Estimates, from a fitted model

Columns: ML-estimated static dielectric constant; ML-estimated Young's modulus [GPa]; ML-estimated average atomic volume [Å³ per atom]
CsS6Se2Y = 8.8 25.1 28
Ca4YBi3O10 = 20.9 90 15.8
Ta2Te4O13 = 29.0 69 15.4
Ho3Ni2F13 = 8.0 116 12.2
Dy2Zr2SiO9 = 15.8 210 12.2
KSiBO4 = 5.7 124 11.9
Ca4GdIn3O10 = 16.1 142 13.9
Na6WO6 = 9.0 71 13.7
DyNbS4 = 18.5 77 21
CsKW3O10 [P-1] = 20.0 75 15.5
KGeI5 = 8.0 13.0 42
AsSe2F [Pm-3m] = 13.7 21.8 24
Sm2NiO4 = 24.3 184 12.6
Ba2ZnSeO6 [C2/m] = 15.0 124 13.7
CeSiS1.2Se2.8 = 11.0 55 25
P3PdAu2F23 = 3.69 22.0 14.1
Na4CdSb2 = 12.0 24.9 32
Rb5ReO6 [C2/m] = 9.8 39.4 19.5
KInS2O8 = 7.0 48.0 13.8
NaLa2SbO6 = 18.0 134 13.8
Yb4Eu2Mg2V2O15 = 18.6 192 11.9
SbCr(LaO3)2 = 24.2 148 13.6
SrSiTiO5 = 62 176 12.2
PbI4 = 8.0 14.6 44
Mg2V1.92P0.08O7 = 9.9 118 12.1
V0.1Ni1.9InSbO6 = 11.9 207 10.9
SrICl = 8.8 34.5 32
Mg3TiNb2Mo3O16 = 18.4 198 11.0
Ca4EuGd3O10 = 18.8 157 14.6
CoSc2O4 = 13.2 195 11.6
Zn0.93Se0.4Te0.6 = 9.9 68 26
Li5HCoS4 [Pnma] = 8.1 52 15.9